Estimates, from a fitted model

For each compound: ML-estimated lattice parameter a [Å]; ML-estimated atomic volume [Å³/atom]; ML-estimated formation enthalpy [eV atom⁻¹]
YbIn3Pd2 (P6/mmm): 7.65 20.7 -0.68
CsNiBr0.3F2.7 (P63/mmc): 6.77 18.68 -2.46
HoNi4Cr8 (I4/mmm): 7.69 13.06 -0.06
Ce3Co2IF3 (R3): 5.729 20.5 -2.34
Na6HgS4 (P63mc): 9.28 23.3 -1.10
SmFe10.4Mo1.6 (I4/mmm): 8.57 13.62 0.01
ErMn7Ge3 (I41/amd): 6.49 14.62 -0.31
NaCdTe2 (I-4m2): 5.223 30.2 -0.63